Surrogate-model predictions

Formula	Method	Remark	Ideal work of separation [J/m^2]
ZrW2(110) [Fd-3m]/HfSi2(010) [Cmcm] interface	surrogate r2SCAN+rVV10	-	4.61
W(111) [Im-3m]/LaB6(111) [Pm-3m] interface	surrogate r2SCAN+rVV10	-	3.13
PdS(101) [P42/m]/DyNiSb(110) [F-43m] interface	surrogate r2SCAN+rVV10	-	2.27
Ni2Si(001) [Pnma]/CuSbS2(100) [Pnma] interface	surrogate r2SCAN+rVV10	this method failed a lab check: work of separation	1.88